Estimates for ideal, clean interfaces

formula & theory & remark & result \\
\hline
orthorhombic Zr$_3$AlN (010)/rock-salt LaBi (100) junction & estimated r2SCAN+rVV10 & - & ideal work of separation (W$_{sep}$) 1.98 J m⁻² \\
cubic YIr$_2$ (111)/L12 HfIr$_3$ (111) junction & estimated r2SCAN+rVV10 & - & ideal work of separation (W$_{sep}$) 4.71 J m⁻² \\
Fd-3m ScNi2(100) on Pnma PdSi(111) & estimated r2SCAN+rVV10 & - & ideal work of separation (W$_{sep}$) 3.78 J m⁻² \\
monoclinic As$_2$S$_3$ (010)/cubic Ca$_3$SnO (110) junction & estimated r2SCAN+rVV10 & - & ideal work of separation (W$_{sep}$) 1.34 J m⁻² \\
cubic ScS (100)/cubic Nb$_3$Al$_2$C (100) junction & estimated r2SCAN+rVV10 & - & ideal work of separation (W$_{sep}$) 2.12 J m⁻² \\
Sc (0001)/SrF$_2$ (110) interface & estimated r2SCAN+rVV10 & this method failed a lab check: a work of adhesion's change between two substrates & separation work 0.84 J m⁻² \\
C2/m Hf2Te(001) on I-43m Pd16S7(110) & estimated r2SCAN+rVV10 & - & ideal work of separation (W$_{sep}$) 2.3 J m⁻² \\
I-4 Cu2ZnSnS4(001) on I4/mmm Sr2ZnN2(001) & estimated r2SCAN+rVV10 & - & ideal work of separation (W$_{sep}$) 1.49 J m⁻² \\
Sc (0001)/LaGaO$_3$ (010) interface & estimated r2SCAN+rVV10 & this method failed a lab check: a work of adhesion's change between two substrates & separation work 4.84 J m⁻² \\
cubic HfW$_2$ (111)/rhombohedral Sb$_2$Te$_2$Se (0001) junction & estimated r2SCAN+rVV10 & this method failed a lab check: work of separation & ideal work of separation (W$_{sep}$) 2.67 J m⁻² \\
P6322 Ni3N(11-21) on Fm-3m TiC(100) & estimated r2SCAN+rVV10 & - & ideal work of separation (W$_{sep}$) 2.89 J m⁻² \\
bcc Mo (100)/C-type Pr$_2$O$_3$ (110) junction & estimated r2SCAN+rVV10 & this method failed a lab check: work of separation & ideal work of separation (W$_{sep}$) 1.94 J m⁻² \\